{"formula": "AsPtWSe2S4", "sg": "P-1", "xc": "ML-r²SCAN and r²SCAN+rVV10", "clamped-ion polarisability [Å³ per formula unit]": 38.4}
{"formula": "Ba3Ta3FeNiO13", "sg": "P-1", "xc": "ML-HSE06 hybrid DFT", "clamped-ion polarisability [Å³ per formula unit]": 36.4}
{"formula": "NiGe(CN)6", "sg": "Fm-3m", "xc": "ML-HSE06 hybrid DFT", "clamped-ion polarisability [Å³ per formula unit]": 20.2}
{"formula": "Cd9Hg7P10IBr7", "sg": "Pm", "xc": "ML-r²SCAN and r²SCAN+rVV10", "clamped-ion polarisability [Å³ per formula unit]": 64.3}